# Estimates from a network trained on simulations (not calculations)

| compound | space group | method | n |
|---|---|---|---|
| GaAsOS3 | Pmna | ML-r2SCAN | 2.14 |